Estimated by a model fitted to DFT

compound	method	remark	result
HfS2 (0001) [P-3m1]/BaAgP (10-10) [P6_3/mmc] interface	ML-predicted r2SCAN+rVV10	-	interface separation energy 0.45 J m⁻²
Ca (111) in contact with YF3 (001)	ML-predicted r2SCAN+rVV10	this method failed a lab check: a work of adhesion's change between two substrates	work of interfacial separation per unit area 1 J m⁻²
Ga (010) in contact with Mo-terminated SrMoO3 (001)	ML-predicted r2SCAN+rVV10	this method has passed no lab check, and failed one on pairs that react	work of interfacial separation per unit area 1.5 J m⁻²
AlAs (110) [F-43m]/TiO2 (110) [P4_2/mnm] interface	ML-predicted r2SCAN+rVV10	-	interface separation energy 0.66 J m⁻²